Machine-learning estimates, not calculations

At the ML-estimated HSE level, a lutetium-for-aluminum substitution paired with manganese in an interstitial position in alpha-Al2O3 [R-3c] (remark: shallow levels aren't counted) shows a trap level Et − Ev (+1/0) of 5.32 eV. According to estimated HSE, chlorine in an interstitial position paired with chromium in an interstitial position in anatase (TiO2) has an E_bind ((Cl_i–Cr_i)^{-1} from Cl_i^{-1} + Cr_i^{0}, positive means attraction) of 0.49 eV. At the ML-predicted HSE level, interstitial Fe next to interstitial N in rhombohedral LaAlO3 [R-3c] shows an E_bind ((Fe_i–N_i)^{+3} from Fe_i^{+2} + N_i^{+1}, positive means attraction) of 0.66 eV. According to estimated HSE, Zr on Mo's site next to Zr on Mo's site in 2H-MoS2 [P63/mmc] has an E_bind (Fermi level at the conduction band minimum, positive means attraction) of -1.61 eV. At the ML-estimated HSE level, a gallium-for-tungsten substitution paired with a zinc-for-tungsten substitution in 2H-WS2 [P63/mmc] shows an E_bind ((Ga_W–Zn_W)^{-2} from Ga_W^{-1} + Zn_W^{-1}, positive means attraction) of 0.14 eV. At the ML-HSE level, an indium-for-hafnium substitution paired with nitrogen in an interstitial position in m-HfO2 shows an E_bind (neutral pair from neutral constituents, positive means attraction) of 2.53 eV. At the ML-predicted HSE level, Be on In's site next to Ga on In's site in bixbyite In2O3 [Ia-3] shows an E_bind ((Be_In–Ga_In)^{0} from Be_In^{0} + Ga_In^{0}, positive means attraction) of 0.12 eV. According to ML-HSE, a zinc-for-gallium substitution paired with vanadium in an interstitial position in zinc-blende GaAs [F-43m] has an E_bind ((Zn_Ga–vanadium_i)^{0} from Zn_Ga^{-1} + vanadium_i^{+1}, positive means attraction) of 0.51 eV.